thallium platinum selenide (TlPt<sub>2</sub>Se<sub>3</sub>) (#164)
functional: ML-r2SCAN
C11: 106 GPa

scandium ruthenium calcium carbide (Sc<sub>2</sub>RuCaC) (#123)
functional: ML-r2SCAN
C11: 204 GPa

Ir-Zn-Al compound Ir<sub>3</sub>ZnAl<sub>4</sub> (#123)
functional: ML-r2SCAN
C11: 328 GPa

LaIn18BS24 (P21/c)
functional: ML-r2SCAN
C11: 70 GPa

Ca4IrGa3 (Pmm2)
functional: ML-r2SCAN
C11: 69 GPa

Ba<sub>3</sub>La<sub>6</sub>Nb<sub>2</sub>Ge<sub>4</sub>B (#51)
functional: ML-r2SCAN
C11: 73 GPa

lanthanum magnesium gold arsenide (La<sub>2</sub>MgAu<sub>3</sub>As<sub>4</sub>) (#115)
functional: ML-r2SCAN
C11: 111 GPa

La<sub>3</sub>Bi<sub>2</sub>(CHf)<sub>2</sub>Hf (#139)
functional: ML-r2SCAN
C11: 176 GPa

BeIn2Si5S12 (P1)
functional: ML-r2SCAN+rVV10 and r2SCAN
C11: 62 GPa

B2 C1 Cu1 Ti3 (Fd-3m)
functional: ML-r2SCAN
C11: 409 GPa

Cu2MgSiTe2Se2 (Fmm2)
functional: ML-r2SCAN+rVV10 and r2SCAN
C11: 101 GPa

Sc-Au-Al compound Sc<sub>2</sub>AuAl (#123)
functional: ML-r2SCAN
C11: 127 GPa

strontium chromium rhodium phosphide (Sr<sub>2</sub>Cr<sub>2</sub>RhP) (#123)
functional: ML-r2SCAN
C11: 134 GPa

La-Mn-Ga-Bi compound La<sub>2</sub>Mn<sub>4</sub>Ga<sub>3</sub>Bi (#115)
functional: ML-r2SCAN
C11: 116 GPa

V6MoSn (Cmm2)
functional: ML-r2SCAN
C11: 279 GPa

Mo-Ru-Pd compound Mo<sub>4</sub>RuPd<sub>3</sub> (#139)
functional: ML-r2SCAN
C11: 430 GPa